# Learned estimates of DFT results for materials that may not exist (not first-principles results)

ML-r2SCAN gives Nb5SiO7F11 (space group C2/m) (remark: without LO-TO splitting) a highest-frequency Γ mode without LO–TO splitting of 928 cm⁻¹. ML-r2SCAN+U predicts that Ra<sub>3</sub>Fe<sub>2</sub>Ge<sub>4</sub>O<sub>14</sub> (space group #5) (remark: without LO-TO splitting) has a highest-frequency Γ mode without LO–TO splitting of 836 cm⁻¹. ML-r2SCAN+rVV10 gives Ra<sub>4</sub>SiI<sub>4</sub> (space group #12) (remark: without LO-TO splitting) a highest-frequency Γ mode without LO–TO splitting of 181 cm⁻¹. ML-r2SCAN+U predicts that Sr3SnNiO6 (space group R-3c) (remark: without LO-TO splitting) has a highest-frequency Γ mode without LO–TO splitting of 607 cm⁻¹. ML-r2SCAN predicts that trigonal Al$_{2}$AuMn$_{6}$N$_{8}$Nb$_{6}$ (space group #163) (remark: without LO-TO splitting) has a highest-frequency Γ mode without LO–TO splitting of 648 cm⁻¹. ML-r2SCAN gives K<sub>4</sub>SrSi<sub>3</sub>O<sub>9</sub> (space group #40) (remark: without LO-TO splitting) a highest-frequency Γ mode without LO–TO splitting of 1058 cm⁻¹. ML-r2SCAN+rVV10 predicts that SrTl<sub>2</sub>Te<sub>4</sub> (strontium thallium telluride) (space group #125) (remark: without LO-TO splitting) has a highest-frequency Γ mode without LO–TO splitting of 157 cm⁻¹. ML-r2SCAN+U predicts that Y<sub>2</sub>Th<sub>2</sub>Ti<sub>3</sub>NiO<sub>13</sub> (space group #2) (remark: without LO-TO splitting) has a highest-frequency Γ mode without LO–TO splitting of 714 cm⁻¹. ML-r2SCAN+rVV10 gives ThHTeI (space group #160) (remark: without LO-TO splitting) a highest-frequency Γ mode without LO–TO splitting of 960 cm⁻¹. ML-r2SCANh gives Li<sub>5</sub>Ta<sub>5</sub>WO<sub>18</sub> (lithium tantalum tungsten oxide) (space group #1) (remark: without LO-TO splitting) a highest-frequency Γ mode without LO–TO splitting of 976 cm⁻¹. ML-r2SCAN gives Ag2MgTiTe4 (space group P4mm) (remark: without LO-TO splitting) a highest-frequency Γ mode without LO–TO splitting of 283 cm⁻¹. ML-r2SCAN gives WTe<sub>7</sub>O<sub>24</sub> (space group #2) (remark: without LO-TO splitting) a highest-frequency Γ mode without LO–TO splitting of 912 cm⁻¹. ML-r2SCAN+rVV10 predicts that Cs<sub>4</sub>Li<sub>2</sub>TbPmI<sub>12</sub> (space group #5) (remark: without LO-TO splitting) has a highest-frequency Γ mode without LO–TO splitting of 224 cm⁻¹. ML-r2SCAN gives Sn<sub>5</sub>FeTi<sub>4</sub>O<sub>15</sub> (tin iron titanium oxide) (space group #35) (remark: without LO-TO splitting) a highest-frequency Γ mode without LO–TO splitting of 780 cm⁻¹. ML-r2SCAN+U gives La<sub>9</sub>Al<sub>2</sub>Ga<sub>4</sub>Co<sub>3</sub>O<sub>27</sub> (space group #164) (remark: without LO-TO splitting) a highest-frequency Γ mode without LO–TO splitting of 793 cm⁻¹. ML-r2SCAN+rVV10 gives Ba21Na2Mg7Te14S24 (space group P-1) (remark: without LO-TO splitting) a highest-frequency Γ mode without LO–TO splitting of 400 cm⁻¹. ML-r2SCAN+U predicts that SrIn<sub>2</sub>(P<sub>2</sub>O<sub>7</sub>)<sub>2</sub> (space group #2) (remark: without LO-TO splitting) has a highest-frequency Γ mode without LO–TO splitting of 1232 cm⁻¹. ML-r2SCAN predicts that BaCdAs<sub>2</sub>O<sub>7</sub> (space group #2) (remark: without LO-TO splitting) has a highest-frequency Γ mode without LO–TO splitting of 896 cm⁻¹. ML-r2SCAN+U gives AlHPO<sub>3</sub>·2H<sub>2</sub>O (space group #19) (remark: without LO-TO splitting) a highest-frequency Γ mode without LO–TO splitting of 3522 cm⁻¹. ML-r2SCAN predicts that LaAsO<sub>4</sub> (lanthanum arsenate) (space group #74) (remark: without LO-TO splitting) has a highest-frequency Γ mode without LO–TO splitting of 886 cm⁻¹. ML-r2SCANh predicts that Pb2Hf3O8 (space group P21/m) (remark: without LO-TO splitting) has a highest-frequency Γ mode without LO–TO splitting of 754 cm⁻¹. ML-r2SCAN predicts that Y(TeO<sub>3</sub>)F (space group #14) (remark: without LO-TO splitting) has a highest-frequency Γ mode without LO–TO splitting of 774 cm⁻¹. ML-r2SCAN+rVV10 predicts that CsDy2I7 (space group Pnma) (remark: without LO-TO splitting) has a highest-frequency Γ mode without LO–TO splitting of 162 cm⁻¹. ML-r2SCAN+rVV10 gives RbI (rubidium iodide) (space group #221) (remark: without LO-TO splitting) a highest-frequency Γ mode without LO–TO splitting of 105 cm⁻¹.